Surrogate-model predictions

Compound  Method  W_sep [J/m2]
P63/mmc YSF(10-10) on Fd-3m CoAl2O4(100)  estimated r²SCAN+rVV10  1.4